Bi8Cd3La4 [Pmmn] / ML-r2SCAN+rVV10 / lowest plasmon excitation energy: 12.4 eV